Surrogate-model predictions

ML-r2SCAN gives mobile interstitial Sc carrying total charge +3 in CaF2 (Fm-3m) (fluorite-type) a rate-limiting migration barrier of 2.14 eV.